{"compound": "Mg4TaNbN6", "space_group": "C2", "method": "ML-GW (G0W0 from r2SCAN)", "estimated energy gap [eV]": 2.21}
{"compound": "Al3In2Ge6Au6C2", "space_group": "Cm", "method": "ML-r2SCAN+rVV10, from the Fermi surface", "mean plasma frequency [eV]": 3.82}